Machine-learning estimates, not calculations

Formula  Method  Interfacial work of separation [J/m^2]
monoclinic TaAs2(20-1) on top of hcp Lu(0001)  estimated r2SCAN+rVV10  3.47